# Surrogate-model predictions for materials that may not exist

trigonal CaSn₂Te₃ (P-3m1, trigonal) was studied in ML-r²SCAN+rVV10, where its hole mass equals 0.171 m_e.
K2Li2PuS4 (C2/m) was studied in ML-r²SCAN+rVV10, where its hole mass equals 2.18 m_e.
The La_C defect in triclinic C₁₃H₁₀O₅ (P-1, triclinic) was studied in ML-r²SCAN with HSE06 band edges (remark: further charges may be stable), where its transition level above valence band (+1/0) equals 1.90 eV.
Within ML-r2SCAN meta-GGA, triclinic K₂₄Mo₁₁O₄₅ (P1, triclinic) is found to have an estimated band gap of 2.31 eV.
Within ML-r²SCAN+rVV10, 1L-GaTe supported on niobium diselenide is found to have a unrelaxed work of separation of 0.26 J/m².
Within ML-GW (G0W0@r²SCAN), Mg2C (Fm-3m) is found to have an estimated band gap of 1.58 eV.
The (111) surface of Tc3Al2Si4 (C2) was studied in ML-DFT (PBEsol), where its surface energy equals 2.28 J/m2.
Within an ML model of the study of adsorption in HSE06+D4 (starting from r²SCAN's structures), the (110) surface of Tl6V4GaTe23 (Pbam) is found to have an adsorption energy of H2O by HSE06+D4 of -0.33 eV.